Machine-learning estimates, not calculations

* P42/mnm MgSb2O6(001) on R-3m BaGeF6(01-12): estimated r2SCAN+rVV10 ideal work of separation (W_sep) 1.06 J/m²
* film of Ti3Al(10-10) (P63/mmc) on Al(100) (Fm-3m): estimated r2SCAN+rVV10 ideal work of separation (W_sep) 3.54 J/m²
* Fm-3m TbN(100) on Fm-3m Rb2O(110): estimated r2SCAN+rVV10 ideal work of separation (W_sep) 0.8 J/m²
* R-3m Bi2Se3(0001) on Fm-3m SrO(100): estimated r2SCAN+rVV10 ideal work of separation (W_sep) 0.4 J/m²
* film of Pd(100) (Fm-3m) on LaInO3(100) (Pnma): estimated r2SCAN+rVV10 (remark: this method failed a lab check: work of separation) ideal work of separation (W_sep) 1.75 J/m²
* film of Co2B(110) (I4/mcm) on NbSe3(001) (P21/m): estimated r2SCAN+rVV10 ideal work of separation (W_sep) 2.46 J/m²
* I4/mcm CuAl2(101) on Pnma Pd3B(110): estimated r2SCAN+rVV10 ideal work of separation (W_sep) 3.5 J/m²
* film of TiN(100) (Fm-3m) on Ge2ON2(100) (Cmc21): estimated r2SCAN+rVV10 (remark: this method failed a lab check: work of separation) ideal work of separation (W_sep) 2.5 J/m²
* film of Sr2Ru3O10(100) (C2/m) on InGaZnO4(11-20) (R3m): estimated r2SCAN+rVV10 (remark: this method failed a lab check: work of separation) ideal work of separation (W_sep) 0.81 J/m²
* Fm-3m NiSi2(110) on Pm-3m TmIn3(110): estimated r2SCAN+rVV10 ideal work of separation (W_sep) 1.9 J/m²
* In(101) coating on wolframite-type MgWO4(010): estimated r2SCAN+rVV10 (remark: this method failed a lab check: a work of adhesion's change between two substrates) separation work 0.38 J/m²
* film of Ti3AlC(100) (Pm-3m) on TiSi2(111) (Fddd): estimated r2SCAN+rVV10 ideal work of separation (W_sep) 3.04 J/m²
* film of RuB2(100) (Pmmn) on RuGa2(001) (Fddd): estimated r2SCAN+rVV10 (remark: this method failed a lab check: work of separation) ideal work of separation (W_sep) 3.76 J/m²
* film of PrB6(111) (Pm-3m) on La(0001) (P63/mmc): estimated r2SCAN+rVV10 ideal work of separation (W_sep) 2.23 J/m²
* film of WB2(0001) (P63/mmc) on ThIr5(10-10) (P6/mmm): estimated r2SCAN+rVV10 ideal work of separation (W_sep) 5.53 J/m²
* film of MoP2(010) (Cmc21) on NbPd3(101) (I4/mmm): estimated r2SCAN+rVV10 ideal work of separation (W_sep) 3.8 J/m²
* F-43m GaN(110) on F-43m ScNiBi(110): estimated r2SCAN+rVV10 ideal work of separation (W_sep) 1.96 J/m²
* P4/mmm CoPt(001) on P21/m ZrTe3(001): estimated r2SCAN+rVV10 ideal work of separation (W_sep) 1.81 J/m²
* TiAl(101) on B-ended ScB2(0001) (aluminium diboride structure): estimated r2SCAN+rVV10 (remark: this method has passed no lab check, and failed one on pairs that react) separation work 5.6 J/m²
* Fm-3m Ir2P(110) on Pm-3m ScAl3(110): estimated r2SCAN+rVV10 ideal work of separation (W_sep) 4.29 J/m²
* film of AuSn(10-10) (P63/mmc) on CdSnP2(110) (I-42d): estimated r2SCAN+rVV10 (remark: this method failed a lab check: work of separation) ideal work of separation (W_sep) 1.35 J/m²
* film of Ta4AlC3(0001) (P63/mmc) on GaN(0001)B (P63mc): estimated r2SCAN+rVV10 (remark: this method failed a lab check: work of separation) ideal work of separation (W_sep) 4.1 J/m²
* Fm-3m TiC(100) on Pnma Nb2C(201): estimated r2SCAN+rVV10 ideal work of separation (W_sep) 3.78 J/m²
* P63/mmc YCuO2(10-10) on R-3m CuInO2(01-12): estimated r2SCAN+rVV10 ideal work of separation (W_sep) 0.97 J/m²